Wherever a method is named below, the value is a machine-learned estimate of what it would give, not a calculation or measurement. Some random noise has been added.

Going by ML-predicted HSE06, the binding energy for a defect pair in InGaAs2 with one Y atom in place of a host Ga atom next to one Bi atom in place of a host As atom (remark: all defects neutral) should be -0.10 eV.
Property: full dissociation energy (cost of separating the cluster into a vacancy and individual dopants, all neutral); system: the vacancy-dopant cluster Sb3BV in silicon; ML-predicted HSE06 value: about 5.6 eV.
The short answer is that the ML-predicted r2SCAN+rVV10 relaxed separation work for B-ended CuAl2-type Ta2B(001) covered first with N at 3.50 monolayer coverage and then with La(111) (remark: this method has passed no lab check, and failed one on pairs that react) is 2.7 J/m².
Result for a pair of adjacent defects in SiGe (F-43m) comprising an interstitial S atom and Pd at a site normally held by Ge, ML-predicted HSE06 level, neutral-state binding energy: 1.1 eV.
The ML-predicted r2SCAN data give the best-site segregation energy for one Mo atom in an interstitial position where Cd (hcp) meets Si(110) (remark: an idealized interface) as -1.37 eV.
ML-predicted HSE06 pair binding strength (energy by which the neutral pair lies below its separate neutral constituents) for Al occupying one Cd site in the first coordination shell of substitutional P on the Te site in zinc-blende CdTe: about 2.08 eV.
The ML-predicted r2SCAN number for the segregation energy (energy change on moving the dopant from inside the semiconductor to its most stable interface site) of Zr at an interstitial site placed at the Y5Sn3 (relaxed from COD 1527516)-on-Si(001) interface (remark: an idealized interface) is about -1.5 eV.
Entry for amorphous HfO2 on Si(001) with a substitutional Ge atom at the interface (remark: an idealized interface; a learned potential made the glass): ML-predicted r2SCAN segregation energy (dopant energy at the best interface site minus that inside the semiconductor) = 0.10 eV.
